Surrogate-model predictions

At the ML-predicted HSE06 level, Si substituting for In next to a F atom at an interstitial site in crystalline InGaZnO4, with Ga and Zn ordered in rows (remark: shallow levels aren't counted) shows an energy of the +1/0 transition below the conduction band bottom of 2.21 eV. According to ML-estimated HSE06, a nearest-neighbor pair of Sn replacing an Al atom and Se in place of one O atom in θ-Al2O3 (remark: shallow levels aren't counted) has a transition level below conduction band (+1/-1) of 1.61 eV. According to ML-estimated HSE06, the Ge_Y-Sr_Y pair in bixbyite Y2O3 (remark: shallow levels aren't counted) has a distance of the +2/+1 level below the conduction band of 5.23 eV.